Surrogate-model predictions

{"formula": "Os (0001) deposited on YSi (111) (CrB structure)", "xc": "ML-predicted r2SCAN+rVV10", "remark": "this method has passed no lab check, and failed one on pairs that react", "work of separation [J/m^2]": 3.68}
{"formula": "TiRe (110) (Pm-3m)/MoP (10-10) (P-6m2) interface", "xc": "ML-predicted r2SCAN+rVV10", "work of separation [J/m^2]": 4.86}
{"formula": "Re (0001) (P63/mmc)/LiO (0001) (P63/mmc) interface", "xc": "ML-predicted r2SCAN+rVV10", "remark": "this method failed a lab check: work of separation", "work of separation [J/m^2]": 0.9}
{"formula": "V (110) deposited on KTaO3 (110) (cubic perovskite structure)", "xc": "ML-predicted r2SCAN+rVV10", "remark": "this method failed a lab check: a work of adhesion's change between two substrates", "work of separation [J/m^2]": 2.29}
{"formula": "Cr (110) deposited on Bi2O3 (010) (bismite structure)", "xc": "ML-predicted r2SCAN+rVV10", "remark": "this method failed a lab check: a work of adhesion's change between two substrates", "work of separation [J/m^2]": 1.65}
{"formula": "R-3 CrI3(0001) on P-3m1 CaZn2As2(0001)", "xc": "ML-predicted r2SCAN+rVV10", "work of separation [J/m^2]": 0.38}
{"formula": "CoSi2 (111) (Fm-3m)/GaN (110) (F-43m) interface", "xc": "ML-predicted r2SCAN+rVV10", "remark": "this method failed a lab check: work of separation", "work of separation [J/m^2]": 2.64}
{"formula": "LaGa2 (10-12) (P6/mmm)/InP (110) (F-43m) interface", "xc": "ML-predicted r2SCAN+rVV10", "remark": "this method failed a lab check: work of separation", "work of separation [J/m^2]": 1.76}
{"formula": "P63/mmc Ti2AlN(10-10) on I41/amd ZrSiO4(100)", "xc": "ML-predicted r2SCAN+rVV10", "remark": "this method failed a lab check: work of separation", "work of separation [J/m^2]": 0.88}
{"formula": "ThNi2 (10-11) (P6/mmm)/AuZn (100) (Pm-3m) interface", "xc": "ML-predicted r2SCAN+rVV10", "work of separation [J/m^2]": 2.73}
{"formula": "Re (10-11) (P63/mmc)/Nb5Te4 (100) (I4/m) interface", "xc": "ML-predicted r2SCAN+rVV10", "work of separation [J/m^2]": 1.8}
{"formula": "La3TaO7 (110) (Cmcm)/KAgO (110) (I4/mmm) interface", "xc": "ML-predicted r2SCAN+rVV10", "work of separation [J/m^2]": 0.88}
{"formula": "ZrS (001) (P4/nmm)/Ni3Sn4 (100) (C2/m) interface", "xc": "ML-predicted r2SCAN+rVV10", "work of separation [J/m^2]": 1.58}
{"formula": "Ti2AlN (0001) (P63/mmc)/PrCd (111) (Pm-3m) interface", "xc": "ML-predicted r2SCAN+rVV10", "work of separation [J/m^2]": 2.72}
{"formula": "Ti9Se2 (010) (Pbam)/BaTe (100) (Fm-3m) interface", "xc": "ML-predicted r2SCAN+rVV10", "remark": "this method failed a lab check: work of separation", "work of separation [J/m^2]": 0.9}
{"formula": "SnSe (010) (Cmcm)/NaBr (100) (Fm-3m) interface", "xc": "ML-predicted r2SCAN+rVV10", "work of separation [J/m^2]": 0.34}
{"formula": "RbO (011) (Immm)/CsAu (110) (Pm-3m) interface", "xc": "ML-predicted r2SCAN+rVV10", "work of separation [J/m^2]": 0.25}
{"formula": "Co2MnGa (110) (Fm-3m)/CdS (110) (F-43m) interface", "xc": "ML-predicted r2SCAN+rVV10", "remark": "this method failed a lab check: work of separation", "work of separation [J/m^2]": 1.66}
{"formula": "Au (111) (Fm-3m)/CsCuO (100) (Cmcm) interface", "xc": "ML-predicted r2SCAN+rVV10", "remark": "this method failed a lab check: work of separation", "work of separation [J/m^2]": 0.86}
{"formula": "ZrTe5 (010) (Cmcm)/Ti3SiC2 (0001) (P63/mmc) interface", "xc": "ML-predicted r2SCAN+rVV10", "work of separation [J/m^2]": 2.51}
{"formula": "I41md NbP(001) on Pn-3m SiC2N4(100)", "xc": "ML-predicted r2SCAN+rVV10", "remark": "this method failed a lab check: work of separation", "work of separation [J/m^2]": 2.51}
{"formula": "P4/mmm PdHg(111) on P31c Si3N4(10-10)", "xc": "ML-predicted r2SCAN+rVV10", "remark": "this method failed a lab check: work of separation", "work of separation [J/m^2]": 1.85}
{"formula": "Ni3Ge (110) (Pm-3m)/Lu (0001) (P63/mmc) interface", "xc": "ML-predicted r2SCAN+rVV10", "work of separation [J/m^2]": 4.62}
{"formula": "Pd (111) (Fm-3m)/Sr3Sn2O7 (100) (Cmcm) interface", "xc": "ML-predicted r2SCAN+rVV10", "remark": "this method failed a lab check: work of separation", "work of separation [J/m^2]": 1.03}